Estimated by a model fitted to DFT

According to ML-HSE06, the nearest-neighbour pair of the Lu_Hf substitutional defect and a vacancy left by a missing Hf atom in HfO2 [Pca21] (remark: shallow levels aren't counted) has a -2/-3 ionization level above the VBM of 2.02 eV.